ML-HSE06 predicts that RaNiO3 (Imma) has an energy of formation of -1.57 eV/atom.

ML-r2SCAN gives Ga2IrBa (P63/mmc) an energy of formation of -0.60 eV/atom.